ML-r2SCAN+rVV10 predicts that a CuAlO₂(10-10) [P6₃/mmc]/MoO₂(100) [P4₂/mnm] stack has a shortest distance across of 1.88 Å.

ML-r2SCAN+rVV10 predicts that Ni8Ga in P-6m2 has a size of the spin polarisation at Fermi level of 72.1 %.

ML-r2SCAN with HSE06 band edges gives N on S's site in BeS in F-43m (in the growth that favours it most) (remark: further charges may be stable) a formation energy with Fermi level at valence band top (charge -1) of 3.18 eV.

ML-r2SCAN+rVV10 shifted to the HSE06 gap predicts that orthorhombic C₃H₇NS₇Zn in P2₁2₁2₁ has a refractive index at 589 nm of 2.09.